# Values estimated by a neural network for materials that may not exist (not calculations)

## PrMgNi4H4 [Pmn2_1]
ML-PBEsol results
intrinsic resistivity at 300 K: 26.5 uOhm cm